These calculated values have been blurred a little, so none is exact.

Property: vacancy formation energy; system: Ag migration by the vacancy mechanism in Cu (Fm-3m, fcc, on Cu's site, paired with a vacancy of Cu); approximate DFT-r2SCAN value: about 1.3 eV.
Going by approximate HSE06 with spin–orbit coupling, the electron barrier from the first layer into the second for the InAlN (In content 25%)/GaN interface, pseudomorphic on GaN(0001) should be 0.0 eV.
In this work, the valence offset (film less substrate) for the tetragonal HfO₂(101)/rhombohedral TlBiS₂(0001) heterojunction at the approximate r2SCAN+rVV10 with HSE06 band edges level is about -3.43 eV.
Approximate DFT-r2SCAN predicts the energy relative to the main interface site (as an interstitial, in the interface) for an interstitial copper impurity at the film-substrate interface of Si₀.₅Ge₀.₅ on Si(110) (at a coverage of 1.19 × 10¹⁴ atoms cm⁻²) (remark: the alloy is an ordered stand-in) to be 0.0 eV.
The approximate r2SCAN with HSE06 band edges result for the hole barrier of a largely disordered AlIr/amorphous Al₂O₃ stack, with 2 O/nm² at the interface (remark: a learned potential made the glass; doubtful) is 3.7 eV.
Entry for diffusion of interstitial aluminum in ZnSe (charge state +1): approximate DFT-r2SCAN migration barrier (in all three dimensions) = about 1.4 eV.
The approximate HSE06 with spin–orbit coupling segregation energy from the bulk for the P-on-Si defect in atomic layer 5 (site 3, next to 4 Si atoms) of the Si/amorphous Ti₀.₅₀Si₀.₅₀ junction, wide sample 3 is -0.34 eV.
Approximate HSE06 with spin–orbit coupling | In substituting for Si in plane 4 (site 4, 4 Si neighbors) at the a-Ti₀.₅₀Si₀.₅₀/Si interface, sample 9 | shift of the electron barrier | 0.7 eV
For the binding energy (positive if they attract) (between neutral defects) for Ga on Zn's site next to Mg on Zn's site in wurtzite ZnO (P63mc), the approximate DFT-HSE06 value is about -0.39 eV.
In this work, the binding energy (positive if they attract) (Fermi level at the conduction band's bottom) for Ge on C's site next to N on C's site in C (Fd-3m) at the approximate DFT-HSE06 level is 1.06 eV.
As for an indium dopant on a gallium site neighboring interstitial gallium in β-Ga₂O₃, the metastable transition level below conduction band (+2/+1) with approximate DFT-HSE06 comes out at about 0.6 eV.
In the case of the GaAs/AlGaAs (Al content 37.5%) interface, pseudomorphic on GaAs₀.₃₇₅P₀.₆₂₅(001), the hole barrier from the first layer into the second from approximate HSE06 with spin–orbit coupling is 0.30 eV.
